# A fitted model's guesses for materials that may not exist (not calculations)

We ran ML-r2SCAN+rVV10 on SrIn4Se7 (space group Pmn21) and found that its bulk modulus is 21.3 GPa.
When triclinic NaSrP3O9 (space group P-1) is calculated with ML-r2SCAN+rVV10, the bulk modulus is 53 GPa.
We ran ML-r2SCAN on tetragonal Y3NiRu2 (space group P4/mmm) and found that its bulk modulus is 109 GPa.
When hexagonal Sr3Ca2Ga5Sn (space group P-6m2) is calculated with ML-r2SCAN, the bulk modulus is 41.1 GPa.
We ran ML-r2SCAN on hexagonal Mg3Ni2Ir3B (space group P-62m) and found that its bulk modulus is 178 GPa.
When triclinic C16H23N3O6 (space group P1) is calculated with ML-r2SCAN, the bulk modulus is 12.6 GPa.
When orthorhombic Li3TaMo2Rh2Ir4 (space group Immm) is calculated with ML-r2SCAN+rVV10, the bulk modulus is 237 GPa.
We ran ML-r2SCAN on tetragonal Mn3Cd2Se8 (space group I41md) and found that its bulk modulus is 50.6 GPa.
When tetragonal La7Mg3Sc7ZnAg8 (space group P4/nmm) is calculated with ML-r2SCAN, the bulk modulus is 54 GPa.
We ran ML-r2SCAN+rVV10 on rhombohedral Al2Ga12Si12Hg3Te5 (space group R3m) and found that its bulk modulus is 63 GPa.
We ran ML-r2SCAN+U on orthorhombic CuEr2CoO5 (space group Immm) and found that its bulk modulus is 166 GPa.
When orthorhombic PaAlGe (space group Pnma) is calculated with ML-r2SCAN, the bulk modulus is 106 GPa.